crystal; space group; system; theory; VBM depth below vacuum [eV]
ZnBeS₂; #33; (010) surface plane, from the bulk band edges; ML-r2SCAN; 6.49